- MgVW2(111) slab (Fm-3m): ML-r2SCAN surface energy γ 1.85 J/m^2
- CoIrSn2(10-10) slab (P-3m1): ML-r2SCAN surface energy γ 1.28 J/m^2
- AsBiHf2(11-20) slab (R3m): ML-r2SCAN surface energy γ 1.19 J/m^2
- Ra(O2)2 (C2/c), (001) surface: ML-r2SCAN surface energy γ 0.24 J/m^2
- Sn5S6 (P-1), (112) surface: ML-r2SCAN surface energy γ 0.16 J/m^2
- Al7Mg3N15Sc2Zr3(110) slab (P1): ML-r2SCAN surface energy γ 1.74 J/m^2
- CuSi2 (P-3), (210) surface: ML-r2SCAN surface energy γ 0.84 J/m^2
- RhY2(01-11) slab (P-3m1): ML-r2SCAN surface energy γ 0.90 J/m^2
- CaMgSe2 (R-3m), (01-12) surface: ML-r2SCAN+rVV10 surface energy γ 0.74 J/m^2
- AsBiPt(110) slab (F-43m): ML-r2SCAN surface energy γ 0.49 J/m^2
- Al3Hf3La5O18(10-10) slab (P3): ML-r2SCAN surface energy γ 1.45 J/m^2
- C36Sc17V(21-31) slab (R-3m): ML-r2SCAN surface energy γ 1.54 J/m^2
- La5Se2(010) slab (C2/c): ML-r2SCAN surface energy γ 0.74 J/m^2
- GaHfMo(100) slab (Cmcm): ML-r2SCAN surface energy γ 2.27 J/m^2
- La2WO6 (P212121), (010) surface: ML-r2SCAN surface energy γ 0.85 J/m^2
- Cl8S14Sn4W7(0001) slab (P3): ML-r2SCAN+rVV10 surface energy γ 0.12 J/m^2
- In2OPb6(111) slab (Fm-3m): ML-r2SCAN surface energy γ 0.25 J/m^2
- AcSb3Te6(11-20) slab (R3m): ML-r2SCAN+rVV10 surface energy γ 0.56 J/m^2
- Au2Y(0001) slab (P6/mmm): ML-r2SCAN+rVV10 surface energy γ 1.36 J/m^2
- As4Hf3Ni4(101) slab (I-42m): ML-r2SCAN surface energy γ 1.65 J/m^2
- GeAs3 (Pna21), (110) surface: ML-r2SCAN surface energy γ 0.26 J/m^2
- KHf4Ta2N9 (P-1), (-111) surface: ML-r2SCAN surface energy γ 1.03 J/m^2
- HfMg6Os8Ru8Ti7W2(10-10) slab (P3m1): ML-r2SCAN surface energy γ 2.66 J/m^2
- AgAs2P3(201) slab (Imm2): ML-r2SCAN surface energy γ 0.43 J/m^2
- As2Ga2Sc(20-21) slab (P63/mmc): ML-r2SCAN+rVV10 surface energy γ 0.94 J/m^2
- Al31B32Pd(211) slab (P-43m): ML-r2SCAN surface energy γ 1.93 J/m^2
- Hf3NY(001) slab (Pmn21): ML-PBEsol surface energy γ 1.70 J/m^2
- Sr8Pd23NbO32 (I-4m2), (101) surface: ML-r2SCAN surface energy γ 1.52 J/m^2
- Mg3P2 (P42/nmc), (100) surface: ML-r2SCAN+rVV10 surface energy γ 0.91 J/m^2
- Al2GeS(102) slab (I-42d): ML-r2SCAN surface energy γ 0.81 J/m^2
- AlO4Ta(121) slab (P2/c): ML-r2SCAN surface energy γ 1.31 J/m^2
- Ag3CuTa2(10-12) slab (P63/mmc): ML-r2SCAN surface energy γ 1.66 J/m^2